Machine-learning estimates, not calculations

crystal, space group, system, theory, remark, result
CdTe, F-43m, "vacancy-mediated C diffusion, zinc-blende, on Te's site, paired with a vacancy of Te, charge +2", estimated HSE06, -, diffusion barrier 1.41 eV
ceria (CeO2), Fm-3m, substitutional Al on the Ce site adjacent to substitutional Ti on the Ce site, ML-estimated HSE06, -, binding energy (positive if they attract) (Al_Ce(-1) + Ti_Ce(0) → Al_Ce–Ti_Ce(-1)) 0.4 eV
rock-salt MgO, -, "Na on interstitial sites, q = +1", ML-predicted r2SCAN, -, migration barrier 1.09 eV
InGaZnO4, P2/m, "nearest-neighbor pair of sodium on the gallium site and beryllium in place of one gallium atom, an ordered alloy", ML-estimated HSE06, -, neutral-state association energy 1.08 eV
zinc-blende ZnS, F-43m, Ga on Zn's site next to interstitial H, estimated HSE06, -, complex binding energy for total charge 0 1.04 eV
GeO2, P42/mnm, "C substituting O and migrating via a O vacancy, q = 0, rutile", estimated r2SCAN, -, migration energy 2.89 eV
zinc-blende InP, -, molybdenum substituting for indium next to oxygen at a phosphorus site, ML-estimated HSE06, -, stabilization energy of the pair in Mo_In(+1) + O_P(+1) → Mo_In–O_P(+2) 0.28 eV
Si3N4, P63/m, "interstitially diffusing Nb, q = 0, β-phase", estimated r2SCAN, -, activation energy for migration 0.9 eV
wurtzite ZnO, P63mc, 1NN complex of an extra F atom between lattice sites with a single Ca atom replacing Zn, ML-predicted HSE06, shallow levels aren't counted, "0/-1 level, VBM-referenced 0.62 eV"
GaAs, F-43m, "Mn(i)^0, zinc-blende", ML-predicted r2SCAN, -, activation energy for migration 0.59 eV
"hafnon, HfSiO4", -, sodium substituting for hafnium paired with a missing oxygen atom, ML-predicted HSE06, shallow levels aren't counted, depth of the +2/+1 level below the CBM 7.13 eV
"Hf0.5Zr0.5O2 in hafnia's polar orthorhombic form, with Hf and Zr in alternate (001) planes", -, one C atom in an interstitial position paired with an interstitial Cu atom at nearest-neighbour distance, estimated HSE06, -, binding energy of the complex formed via C_i(-2) + Cu_i(-1) → C_i–Cu_i(-3) 0.69 eV
baddeleyite-type HfO2, -, "Fe in place of one Hf atom paired with an extra, interstitial O atom", surrogate HSE06, shallow levels aren't counted, +1/0 transition level relative to the CBM (downward) 4.65 eV
rutile SnO2, -, nearest-neighbour pair of one La atom in place of a host Sn atom and Ga occupying one Sn site, surrogate HSE06, shallow levels aren't counted, transition level below conduction band (-1/-2) 1.23 eV
4H-SiC, P63mc, "P_Si substitution next to an extra, interstitial potassium atom", estimated HSE06, -, association energy for P_Si(+1) + K_i(+1) → P_Si–K_i(+2) -0.48 eV
θ-Al2O3, C2/m, Li in place of one Al atom paired with a Si_O substitution, ML-predicted HSE06, -, "complex binding energy, Li_Al(+1) + Si_O(+4) → Li_Al–Si_O(+5) 6.29 eV"